Predictions of a model fitted to DFT for known or invented materials

Within ML-r²SCAN+U, Co3Sr4Sb2AsO16 in P-1 is found to have an elastic constant (C44) of 62.0 GPa.
Within ML-r2SCAN, Ti5Co4Ca in P4/mmm is found to have an elastic constant (C44) of 60.4 GPa.
Within ML-r2SCAN, HfSc2MgTe6 in P-31m is found to have an elastic constant (C44) of 22.8 GPa.
monoclinic dibarium magnesium disilicate was studied in ML-r2SCAN, where its elastic constant (C44) equals 37.8 GPa.
Within ML-r2SCAN, Ru2Zn8YLa6 in P4/mmm is found to have an elastic constant (C44) of 29.9 GPa.
RbScTlS3 in Cmc21 was studied in ML-r2SCAN, where its elastic constant (C44) equals 12.0 GPa.
Sn4Ba3Sb3N3O26 in R32 was studied in ML-r2SCAN, where its elastic constant (C44) equals 24.6 GPa.
Within ML-r2SCAN, ZnPt2YSi in I-4m2 is found to have an elastic constant (C44) of 37.5 GPa.